Surrogate-model predictions

## P63/mmc Lu(10-10) on Cmc21 Si2N2O(100)
ML-r2SCAN+rVV10 results
remark: this method failed a lab check: work of separation
work of separation: 4.18 J/m²

## orthorhombic CaSnO3(100)/orthorhombic CaTiO3(001)
ML-r2SCAN+rVV10 results
work of separation: 2.94 J/m²

## monoclinic NbSe3(001)/monoclinic Ni3Sn4(20-1)
ML-r2SCAN+rVV10 results
work of separation: 0.94 J/m²

## rhombohedral B(10-11)/cubic NbFeSb(110)
ML-r2SCAN+rVV10 results
work of separation: 3.2 J/m²

## hexagonal ZrNi3(10-10)/cubic SrMg(100)
ML-r2SCAN+rVV10 results
work of separation: 2.77 J/m²

## orthorhombic SrNbO3(010)/cubic InP(110)
ML-r2SCAN+rVV10 results
remark: this method failed a lab check: work of separation
work of separation: 1.22 J/m²

## K(110) coating on Mo2N(101)
ML-r2SCAN+rVV10 results
remark: this method has passed no lab check, and failed one on pairs that react
work of separation: 1.37 J/m²

## R-3m B13C2(01-12) on Imma BaAg2(011)
ML-r2SCAN+rVV10 results
work of separation: 2.2 J/m²

## Mo(110) coating on ZrO2-terminated BaZrO3(001)
ML-r2SCAN+rVV10 results
remark: this method failed a lab check: a work of adhesion's change between two substrates
work of separation: 1.44 J/m²

## hexagonal YCo5(0001)/cubic Al(100)
ML-r2SCAN+rVV10 results
work of separation: 4.25 J/m²

## cubic MgAl2O4(100)/cubic PtP2(100)
ML-r2SCAN+rVV10 results
work of separation: 1.45 J/m²

## cubic Yb(111)/rhombohedral GeSb2Te4(0001)
ML-r2SCAN+rVV10 results
remark: this method failed a lab check: work of separation
work of separation: 1.39 J/m²

## orthorhombic PbZrO3(001)/cubic MgO(100)
ML-r2SCAN+rVV10 results
work of separation: 1.98 J/m²

## tetragonal CuAu(110)/cubic ZrRu(110)
ML-r2SCAN+rVV10 results
work of separation: 3.46 J/m²

## cubic LaRu2(100)/orthorhombic Nb3B4(101)
ML-r2SCAN+rVV10 results
work of separation: 4.34 J/m²

## cubic Fe3Al(110)/hexagonal InGaO3(11-20)
ML-r2SCAN+rVV10 results
remark: this method failed a lab check: work of separation
work of separation: 2.38 J/m²